Estimated by a model fitted to DFT

Within surrogate HSE06, an extra Fe atom between lattice sites next to an interstitial Cu atom in monoclinic HfO2 is found to have a defect-pair binding energy for Cu_i(+2) + Fe_i(+1) → Cu_i–Fe_i(+3) of -0.07 eV.
The Al_C-Cl_C complex in 4H-SiC was studied in ML-predicted HSE06 (remark: shallow levels aren't counted), where its transition level below conduction band (0/-1) equals 0.24 eV.